ML-DFT (r2SCAN) predicts that SnSb14Mo7Pt42Au5 (space group No. 136) has a minimum unscreened plasma energy over polarizations of 1.4 eV. ML-DFT (r2SCAN) gives Ti3IrHf (space group No. 63) a minimum unscreened plasma energy over polarizations of 2.2 eV. ML-DFT (r2SCAN) predicts that Ca3Zn3Al2 (space group No. 63) has a minimum unscreened plasma energy over polarizations of 2.6 eV. ML-DFT (r2SCAN) predicts that Pt3SnP (space group C2/m) has a minimum unscreened plasma energy over polarizations of 3.3 eV.